Machine-learning estimates, not calculations

| Crystal | Functional | Remark | W_sep [J m-2] |
|---|---|---|---|
| TbHg(111) on ZrSi2(001) | ML-predicted r2SCAN+rVV10 | - | 2.44 |
| Fm-3m Ag(111) on Cmcm Zr3AlN(001) | ML-predicted r2SCAN+rVV10 | - | 2.34 |
| Sr(001)/Ta2O5(100) (B-type pentoxide structure) interface | ML-predicted r2SCAN+rVV10 | this method failed a lab check: a work of adhesion's change between two substrates | 1.28 |
| Pm-3n Mo3Si(111) on Pm-3n W(100) | ML-predicted r2SCAN+rVV10 | - | 5.63 |
| I4/mmm TiH2(101) on Pm-3m Sr3SnO(100) | ML-predicted r2SCAN+rVV10 | - | 1.13 |
| TiN(100) on Cs2O(0001) | ML-predicted r2SCAN+rVV10 | this method failed a lab check: work of separation | 0.35 |
| Ta2Se(001) on TmIn3(111) | ML-predicted r2SCAN+rVV10 | - | 0.72 |
| ThN(110) on AlSb(100) | ML-predicted r2SCAN+rVV10 | this method failed a lab check: work of separation | 1.99 |
| P6/mmm HfB2(10-11) on F-43m SiC(100) | ML-predicted r2SCAN+rVV10 | this method failed a lab check: work of separation | 4.92 |
| CrB(021) on BeO(10-10) | ML-predicted r2SCAN+rVV10 | this method failed a lab check: work of separation | 1.23 |
| SrTiO3(100) on ZnAl2Se4(001) | ML-predicted r2SCAN+rVV10 | - | 1.52 |
| Cmcm TaB(111) on I4/mmm NbPd3(101) | ML-predicted r2SCAN+rVV10 | - | 4.84 |